formula & functional & valence-band offset (LiBr minus Ag2SeO4) [eV] \\
\hline
LiBr(100)/Ag2SeO4(011) & ML-r2SCAN+rVV10 with HSE06 band edges & 0.00 \\